A fitted model's guesses for possibly hypothetical materials.

When Cr₂GaCsO₈ in P-3 is calculated with ML-HSE, the estimated band gap is 3.92 eV.
We ran ML-r²SCAN on a NbB₂/AlN(10-10) Schottky junction and found that its interface energy is 2.41 J/m².